Learned estimates of DFT results for real and hypothetical materials (not simulated directly):

With ML-DFT (r2SCAN), we obtain for orthorhombic Cu6Co10Al16Mn5 in No. 25 a plasma frequency of 3.36 eV.